According to an ML model of the study of adsorption in HSE06+D4 (starting from r2SCAN+rVV10's structures), the (10-12) surface of PrPt4B (P6/mmm) has a sulfur adsorption energy E<sub>ads</sub> at the HSE06-D4 level of -2.2 eV.
At the ML model of the study of adsorption in HSE06 (starting from r2SCAN's structures) level, hexagonal LuScN<sub>2</sub>(10-10) surface (P6<sub>3</sub>mc) shows an E<sub>ad</sub> of Cl using HSE06 of -1.7 eV.
According to ML-RPBE, orthorhombic LaAl(100) surface (Cmcm) has an E<sub>ad</sub> of N using RPBE of -1.8 eV.
According to an ML model of the study of adsorption in HSE06 (starting from r2SCAN's structures), orthorhombic FeNi<sub>2</sub>B<sub>3</sub>(001) surface (Cmcm) has an E<sub>ad</sub> of F using HSE06 of -0.6 eV.
According to an ML model of the study of adsorption in HSE06+D4 (starting from r2SCAN's structures), monoclinic PdGaGe(100) surface (P2<sub>1</sub>/m) has a hydrogen adsorption energy E<sub>ads</sub> at the HSE06-D4 level of 0.1 eV.
At the ML-RPBE level, the (-112) surface of V4Zn5Ag10Ru5Au8 (P-1) shows an E<sub>ad</sub> of H using RPBE of -0.3 eV.
According to an ML model of the study of adsorption in HSE06 (starting from r2SCAN's structures), the (110) surface of TmDyCl6 (C2/c) has an E<sub>ads</sub> of CO (HSE06) of -0.3 eV.
According to ML-RPBE, tetragonal ZrB<sub>6</sub>Pd<sub>6</sub>Au<sub>8</sub>(203) surface (P4<sub>2</sub>/nmc) has an E<sub>ad</sub> of S using RPBE of -1.4 eV.
According to an ML model of the study of adsorption in HSE06 (starting from r2SCAN's structures), orthorhombic ScNiSi(112) surface (Pnma) has an E<sub>ad</sub> of S using HSE06 of -2.5 eV.
At the ML model of the study of adsorption in HSE06+D4 (starting from r2SCAN's structures) level, triclinic MgZn<sub>6</sub>Pd<sub>6</sub>Rh(101) surface (P1) shows a hydrogen adsorption energy E<sub>ads</sub> at the HSE06-D4 level of -0.6 eV.
According to an ML model of the study of adsorption in HSE06+D4 (starting from r2SCAN's structures), hexagonal YCuSb(0001) surface (P6<sub>3</sub>/mmc) has an oxygen adsorption energy E<sub>ads</sub> at the HSE06-D4 level of -2.4 eV.
At the ML-RPBE level, orthorhombic Hf<sub>2</sub>PtZn(102) surface (Amm2) shows an E<sub>ad</sub> of N using RPBE of -2.2 eV.
At the ML-DFT (r2SCAN) level, trigonal Ti<sub>3</sub>NbC<sub>2</sub>(0001) surface (P-3) shows a nitrogen adsorption energy calculated with the r²SCAN functional of -3.0 eV.
According to an ML model of the study of adsorption in HSE06+D4 (starting from r2SCAN's structures), monoclinic Zr<sub>8</sub>Co<sub>2</sub>Pd(001) surface (C2/m) has a fluorine adsorption energy E<sub>ads</sub> at the HSE06-D4 level of -3.0 eV.
At the ML-DFT (r2SCAN) level, cubic RhSi(100) surface (F-43m) shows a fluorine adsorption energy calculated with the r²SCAN functional of -1.0 eV.
At the ML-RPBE level, filled skutterudite BaRu<sub>4</sub>Sb<sub>12</sub>(100) surface shows an E<sub>ad</sub> of H using RPBE of -0.1 eV.
According to ML-RPBE, tetragonal La<sub>5</sub>Co<sub>2</sub>Sb(100) surface (I4/mcm) has an E<sub>ad</sub> of N using RPBE of -1.9 eV.
According to ML-DFT (r2SCAN), tetragonal TiGa(101) surface (P4/mmm) has an adsorption energy of CO calculated with the r²SCAN functional of -1.9 eV.
At the ML model of the study of adsorption in HSE06 (starting from r2SCAN's structures) level, hexagonal Sc<sub>3</sub>NiIr<sub>2</sub>Sn<sub>3</sub>(11-22) surface (P-62m) shows an E<sub>ad</sub> of S using HSE06 of -2.3 eV.
At the ML-RPBE level, orthorhombic LiGeNbTe<sub>5</sub>(102) surface (Pnma) shows an energy of adsorption of NH<sub>3</sub> (GGA-RPBE) of -0.5 eV.
According to ML-RPBE, tetragonal Pd<sub>4</sub>PtCu<sub>4</sub>(001) surface (I4/mmm) has an E<sub>ad</sub> of N using RPBE of 0.8 eV.
According to ML-RPBE, triclinic Ba<sub>17</sub>S<sub>24</sub>(1-10) surface (P1) has an E<sub>ad</sub> of H using RPBE of 0.0 eV.
At the ML model of the study of adsorption in HSE06 (starting from r2SCAN's structures) level, triclinic Ca<sub>3</sub>CdB<sub>6</sub>O<sub>13</sub>(1-31) surface (P-1) shows an E<sub>ads</sub> of OH (HSE06) of 1.9 eV.
At the ML-DFT (r2SCAN) level, tetragonal Ca<sub>2</sub>Pd<sub>2</sub>Ge(101) surface (P4/mbm) shows an adsorption energy of CO calculated with the r²SCAN functional of -1.3 eV.